Approximate values: calculated results with some random noise added.

The approximate r2SCAN with HSE06 band edges number for the Schottky barrier Φn of the FeB₄/Si(110) metal-semiconductor junction (remark: this method failed its lab check) is 0.6 eV.
The Schottky barrier Φn obtained with approximate r2SCAN+rVV10 with HSE06 band edges for a ZrSi₂(001)/SiC(110) [F4̄3m] stack (remark: this method failed a lab check: a barrier's change between two metals on one substrate) is 0.5 eV.
With the approximate r2SCAN+rVV10 with HSE06 band edges functional, the Schottky barrier Φn for a MnIr(101)/NbBO₄(110) stack (remark: this method failed a lab check: a barrier's change between two metals on one substrate) works out to 0.6 eV.
System: Pbam Ru5Si3(010) on I-4 ZnGa2S4(100) (remark: this method failed a lab check: a barrier's change between two metals on one substrate); functional: approximate r2SCAN+rVV10 with HSE06 band edges; Schottky barrier Φn: 1.9 eV.
According to approximate r2SCAN+rVV10 with HSE06 band edges, the Schottky barrier Φn for a Sb(0001)/Ag₂BaSnSe₄(010) stack (remark: this method failed a lab check: a barrier's change between two metals on one substrate) equals about 0.00 eV.
Turning to the Hf₅Si₃/Si(001) metal-semiconductor junction, with Se segregation (remark: this method failed its lab check), the approximate r2SCAN with HSE06 band edges Schottky barrier Φn amounts to about 0.64 eV.
Approximate r2SCAN+rVV10 with HSE06 band edges puts the Schottky barrier Φn for P4/mmm TiAlN2(001) [rock salt (100)] on P-4m2 HgCdTe2(001) [zincblende (100)] (remark: this method failed a lab check: a barrier's change between two metals on one substrate) at about -0.17 eV.
For a system consisting of a Ni₃Se₂(011̄2)/SrZrN₂(101̄4) stack (remark: this method failed a lab check: a barrier's change between two metals on one substrate), the approximate r2SCAN+rVV10 with HSE06 band edges Schottky barrier Φn is 1.23 eV.
If approximate r2SCAN+rVV10 with HSE06 band edges is used for a Co₂Si(100)/NiSi₃P₄(100) stack (remark: this method failed a lab check: a barrier's change between two metals on one substrate), the resulting Schottky barrier Φn is about 0.15 eV.
Our approximate r2SCAN+rVV10 with HSE06 band edges estimate of the Schottky barrier Φn for the Ta(110)/single-layer MoSe₂ junction (remark: this method failed a lab check: a barrier's change between two contacts, against spectra) is about 1.01 eV.
The predicted Schottky barrier Φn for a K(111)/tetragonal ZrO₂(101) stack (remark: this method failed a lab check: a barrier's change between two metals on one substrate), using approximate r2SCAN+rVV10 with HSE06 band edges, is about 0.4 eV.
